# Surrogate-model predictions for known or invented materials

According to ML-HSE06+SOC, the junction between GaP0.4375As0.5625 and GaP0.5625As0.4375 (substrate: GaAs(001)) (remark: this method failed a lab check) has an electron barrier from the first layer into the second of 0.00 eV.

At the ML-HSE06+SOC level, the junction between AlP0.1875As0.8125 and In0.375Al0.625As0.25P0.75 (substrate: GaAs(001)) (remark: this method failed a lab check) shows an electron barrier from the first layer into the second of 0.08 eV.

According to ML-HSE06+SOC, Ge/In0.5Al0.1875Ga0.3125P on In0.125Al0.875As(001) (remark: this method failed a lab check) has an electron barrier from the first layer into the second of 0.35 eV.

At the ML-HSE06+SOC level, In0.5625Al0.4375As0.25P0.75/In0.125Ga0.875As0.125Sb0.875 on InP(110) (remark: this method failed a lab check) shows an electron barrier from the first layer into the second of 0.00 eV.

According to ML-HSE06+SOC, the junction between Si0.0625Ge0.875Sn0.0625 and Al0.6875Ga0.3125As0.4375Sb0.5625 (substrate: Si0.4375Ge0.5625(001)) (remark: this method failed a lab check) has an electron barrier from the first layer into the second of -0.02 eV.

At the ML-HSE06+SOC level, the junction between Cd0.8125Zn0.1875Se and AlSb0.1875As0.8125 (substrate: In0.75Al0.25P(110)) (remark: this method failed a lab check) shows an electron barrier from the first layer into the second of 0.83 eV.

At the ML-HSE06+SOC level, the junction between In0.4375Ga0.5625P0.5Sb0.5 and GaSb0.5As0.5 (substrate: InP(001)) (remark: this method failed a lab check) shows an electron barrier from the first layer into the second of -0.07 eV.

According to ML-HSE06+SOC, AlSb/In0.0625Al0.1875Ga0.75Sb on GaSb(110) (remark: this method failed a lab check) has an electron barrier from the first layer into the second of -0.28 eV.

According to ML-HSE06+SOC, the junction between Ga0.375In0.625Sb and AlSb0.875As0.125 (substrate: GaSb(001)) (remark: this method failed a lab check) has an electron barrier from the first layer into the second of 0.58 eV.

According to ML-HSE06+SOC, the junction between InAs and In0.6875Ga0.3125P0.3125Sb0.6875 (substrate: GaSb(110)) (remark: this method failed a lab check) has an electron barrier from the first layer into the second of 0.59 eV.

At the ML-HSE06+SOC level, Hg0.125Mg0.875Se0.0625Te0.9375/Cd0.125Mg0.875Te on CdTe(001) (remark: this method failed a lab check) shows an electron barrier from the first layer into the second of 0.33 eV.

At the ML-HSE06+SOC level, the junction between In0.9375Ga0.0625As0.5P0.5 and Mg0.875Cd0.125S (substrate: InP(001)) (remark: this method failed a lab check) shows an electron barrier from the first layer into the second of 0.98 eV.

At the ML-HSE06+SOC level, the junction between InP and AlAs (substrate: GaSb(001)) (remark: this method failed a lab check) shows an electron barrier from the first layer into the second of 0.35 eV.

According to ML-HSE06+SOC, the junction between Ga0.8125Al0.1875As and GaSb0.5As0.5 (substrate: InAs0.8125P0.1875(001)) (remark: this method failed a lab check) has an electron barrier from the first layer into the second of 0.13 eV.

According to ML-HSE06+SOC, the junction between Ga0.75In0.25As and In0.8125Ga0.1875As0.6875P0.3125 (substrate: In0.5Al0.5As(001)) (remark: this method failed a lab check) has an electron barrier from the first layer into the second of -0.05 eV.

At the ML-HSE06+SOC level, the junction between In0.5Ga0.5As0.5Sb0.5 and GaAs (substrate: InP(001)) (remark: this method failed a lab check) shows an electron barrier from the first layer into the second of -0.09 eV.

At the ML-HSE06+SOC level, the junction between GaAs and AlSb0.0625P0.9375 (substrate: Al0.25Ga0.75P(001)) (remark: this method failed a lab check) shows an electron barrier from the first layer into the second of -0.58 eV.

According to ML-HSE06+SOC, GaAs/In0.75Ga0.25As0.875P0.125 on GaAs(001) (remark: this method failed a lab check) has an electron barrier from the first layer into the second of -0.47 eV.

At the ML-HSE06+SOC level, the junction between Ge and GaP0.125As0.875 (substrate: GaP(001)) (remark: this method failed a lab check) shows an electron barrier from the first layer into the second of 0.18 eV.

At the ML-HSE06+SOC level, the junction between In0.375Al0.4375Ga0.1875As and Mg0.4375Zn0.5625Se (substrate: Zn0.5625Cd0.4375Se0.75Te0.25(001)) (remark: this method failed a lab check) shows an electron barrier from the first layer into the second of 0.29 eV.

According to ML-HSE06+SOC, the junction between In0.125Al0.3125Ga0.5625As and In0.0625Al0.4375Ga0.5As0.3125P0.6875 (substrate: Al0.9375Ga0.0625As(110)) (remark: this method failed a lab check) has an electron barrier from the first layer into the second of 0.03 eV.

At the ML-HSE06+SOC level, the junction between Cd0.8125Zn0.1875S and Ga0.3125Al0.6875As (substrate: GaAs(110)) (remark: this method failed a lab check) shows an electron barrier from the first layer into the second of 0.88 eV.

According to ML-HSE06+SOC, the junction between In0.5Al0.4375Ga0.0625As and GaP0.0625As0.9375 (substrate: InP(001)) (remark: this method failed a lab check) has an electron barrier from the first layer into the second of -0.18 eV.

According to ML-HSE06+SOC, the junction between GaN and Zn0.8125Cd0.1875O (substrate: GaN(0001)) (remark: this method failed a lab check) has an electron barrier from the first layer into the second of -0.82 eV.

According to ML-HSE06+SOC, the junction between AlSb0.125P0.875 and Al0.875Ga0.125As0.8125P0.1875 (substrate: GaAs(001)) (remark: this method failed a lab check) has an electron barrier from the first layer into the second of 0.34 eV.

At the ML-HSE06+SOC level, the junction between Al0.625Ga0.375As0.4375Sb0.5625 and Al0.3125Ga0.6875As0.1875Sb0.8125 (substrate: In0.625Al0.375As(001)) (remark: this method failed a lab check) shows an electron barrier from the first layer into the second of -0.08 eV.

According to ML-HSE06+SOC, In0.8125Ga0.1875As/AlAs0.4375Sb0.5625 on InP(001) (remark: this method failed a lab check) has an electron barrier from the first layer into the second of 1.04 eV.

At the ML-HSE06+SOC level, the junction between Zn0.875Cd0.125O and Ga0.625Al0.375N (substrate: AlN(0001)) (remark: this method failed a lab check) shows an electron barrier from the first layer into the second of 1.20 eV.

According to ML-HSE06+SOC, the junction between Ga0.25In0.75As and GaSb0.5As0.5 (substrate: GaSb(110)) (remark: this method failed a lab check) has an electron barrier from the first layer into the second of 0.36 eV.

According to ML-HSE06+SOC, In0.5625Ga0.4375As0.9375P0.0625/MgSe0.875Te0.125 on InP(001) (remark: this method failed a lab check) has an electron barrier from the first layer into the second of 1.04 eV.

At the ML-HSE06+SOC level, In0.5625Al0.0625Ga0.375As/InAs0.125P0.875 on GaSb(001) (remark: this method failed a lab check) shows an electron barrier from the first layer into the second of 0.30 eV.

According to ML-HSE06+SOC, the junction between Cd0.875Zn0.125Se and Zn0.3125Cd0.1875Mg0.5Se (substrate: InP(001)) (remark: this method failed a lab check) has an electron barrier from the first layer into the second of 0.77 eV.